At the ML-r²SCAN+rVV10 with HSE06 band edges level, the cubic NaBr (110)/tetragonal Cs<sub>2</sub>HgO<sub>2</sub> (101) heterointerface, fit 2 shows a valence band offset of NaBr with respect to Cs<sub>2</sub>HgO<sub>2</sub> of -1.2 eV. At the ML-r2SCAN level, a monoclinic PdInF<sub>5</sub>(100) slab (P2<sub>1</sub>/c) shows a surface energy of 0.5 J/m². At the ML-r2SCAN level, hexagonal NaZr<sub>4</sub>GaN<sub>2</sub> (P-6m2) shows a predicted E<sub>g</sub> of 0.0 eV. At the ML-HSE06 level, monoclinic CsLuV<sub>2</sub>HgMoO<sub>11</sub> (P2/c) shows a clamped-ion dielectric permittivity ε(∞) of 3.6. According to ML-r²SCAN with hybrid band edges, a Ga<sub>0.6</sub>Hf<sub>0.4</sub>O<sub>1.7</sub>/Si stack (remark: a learned potential made the glass; this method failed a lab check) has a conduction band offset of Ga<sub>0.6</sub>Hf<sub>0.4</sub>O<sub>1.7</sub> with respect to Si of 0.4 eV. According to ML-r2SCAN, Ag/Au site exchange in orthorhombic Ho<sub>6</sub>AgAu<sub>2</sub> (Immm) (charge: 0) has an energy cost of swapping two nearby atoms of 0.2 eV. According to ML-r2SCAN, tetragonal Pd<sub>2</sub>AgCd (I4/mmm) has a predicted E<sub>g</sub> of 0.0 eV. According to ML-r²SCAN+rVV10, triclinic C<sub>10</sub>Li<sub>16</sub>N<sub>10</sub>OS<sub>2</sub> (P-1) has an electron band mass of 2.7 m0.